Estimated by a model fitted to DFT

- tetragonal rutile stannic oxide, B–Ge defect pair (B(Sn)–Ge(Sn)): ML-estimated DFT-HSE06 pairing energy (positive if bound) for B(Sn)⁺ + Ge(Sn)⁰ → (B(Sn)–Ge(Sn))⁺ 0.42 eV
- α-aluminium oxide, Be–F defect pair (Be(Al)–Fᵢ): surrogate DFT-HSE06 (remark: shallow levels aren't counted) double acceptor level (2-/-) above Ev 2.72 eV
- wurtzite AlN (P63mc), Mg on Al's site next to P on Al's site: ML-estimated DFT-HSE06 pairing energy (positive if bound) for Mg(Al)⁻ + P(Al)²⁺ → (Mg(Al)–P(Al))⁺ 1.22 eV
- hafnon (hafnium orthosilicate), As–In defect pair (As(Hf)–In(Hf)): ML-DFT-HSE06 pairing energy (positive if bound) for As(Hf)⁺ + In(Hf)⁰ → (As(Hf)–In(Hf))⁺ 0.21 eV
- wurtzite gallium(III) nitride, Mn–Mn defect pair (Mn(Ga)–Mn(Ga)): ML-estimated DFT-HSE06 (remark: shallow levels aren't counted) double donor level (+/2+) above Ev 0.47 eV
- zincite (zinc(II) oxide), As–vacancy defect pair (As(O)–v(O)): ML-estimated DFT-HSE06 pairing energy (positive if bound) for As(O)⁻ + v(O)²⁺ → (As(O)–v(O))⁺ 1.41 eV
- 4H-carborundum, Pt–S defect pair (Pt(C)–S(C)): estimated DFT-HSE06 pairing energy (positive if bound) for Pt(C)⁻ + S(C)⁰ → (Pt(C)–S(C))⁻ 1.28 eV
- rutile GeO2 (P42/mnm), Si on Ge's site next to interstitial Cu: estimated DFT-HSE06 pairing energy (positive if bound) for neutral pair from neutral constituents 0.2 eV
- hafnium dioxide (P2₁/c, monoclinic), B diffusing interstitially, monoclinic, q = -1: estimated DFT-r2SCAN migration barrier 1.88 eV
- aluminium (Fm-3m, cubic), diffusion of the Cu(Al)-v(Al) complex, fcc: ML-DFT-r2SCAN migration barrier 0.77 eV
- rocksalt magnesia, Be–Br defect pair (Be(Mg)–Br(O)): estimated DFT-HSE06 pairing energy (positive if bound) for Be(Mg)⁺ + Br(O)²⁺ → (Be(Mg)–Br(O))³⁺ 1.08 eV
- indium gallium zinc oxide (P2/m, monoclinic), Fe–Ta defect pair (Fe(Ga)–Ta(Zn)), compositionally ordered alloy: ML-predicted DFT-HSE06 pairing energy (positive if bound) for neutral pair from neutral constituents 0.82 eV
- bixbyite indium sesquioxide (Ia-3, cubic), F–Si defect pair (F(O)–Si(O)): ML-predicted DFT-HSE06 (remark: shallow levels aren't counted) donor level (0/+) above Ev 2.09 eV
- lanthanum aluminum oxide (R-3c, rhombohedral), Ca diffusing interstitially, rhombohedral, q = +2: surrogate DFT-r2SCAN migration barrier 1.55 eV
- β-gallia (C2/m, monoclinic), Ta–H defect pair (Ta(Ga)–Hᵢ): estimated DFT-HSE06 pairing energy (positive if bound) for neutral pair from neutral constituents 0.14 eV
- yttrium aluminum garnet (Ia-3d, cubic), As diffusing interstitially, garnet, q = +1: ML-predicted DFT-r2SCAN migration barrier 0.77 eV
- HfZrO4 (Pc), C on Zr's site next to Cd on Zr's site, an ordered alloy: ML-DFT-HSE06 pairing energy (positive if bound) for C(Zr)³⁺ + Cd(Zr)⁰ → (C(Zr)–Cd(Zr))³⁺ 1.17 eV
- diamond cubic elemental silicon, complex of a substitutional S atom and vanadium in an interstitial position: surrogate DFT-HSE06 pairing energy (positive if bound) for S(Si)⁰ + vanadiumᵢ⁺ → (S(Si)–vanadiumᵢ)⁺ 1.6 eV
- SiGe (F-43m, cubic), Co diffusing interstitially, ordered zinc-blende, q = 0: surrogate DFT-r2SCAN migration barrier 0.39 eV
- cubic diamond (carbon), Ca–O defect pair (Ca(C)–O(C)): ML-predicted DFT-HSE06 (remark: shallow levels aren't counted) double acceptor level (2-/-) above Ev 4.01 eV
- β-Si3N4 (P63/m), Mg on Si's site next to Sr on Si's site: ML-predicted DFT-HSE06 pairing energy (positive if bound) for Mg(Si)⁻ + Sr(Si)⁺ → (Mg(Si)–Sr(Si))⁰ 1.8 eV
- germanium-I, Zn–vacancy defect pair (Zn(Ge)–v(Ge)): ML-estimated DFT-HSE06 (remark: shallow levels aren't counted) double acceptor level (2-/-) above Ev 0.29 eV
- CuAu-I ordered InGaAs2 (P-4m2), interstitial N next to interstitial O, an ordered alloy: estimated DFT-HSE06 pairing energy (positive if bound) for Nᵢ⁻ + Oᵢ⁰ → (Nᵢ–Oᵢ)⁻ 0.52 eV
- zinc-blende GaAs (F-43m), Ca on Ga's site next to F on As's site: ML-DFT-HSE06 pairing energy (positive if bound) for Ca(Ga)⁻ + F(As)²⁺ → (Ca(Ga)–F(As))⁺ 1.8 eV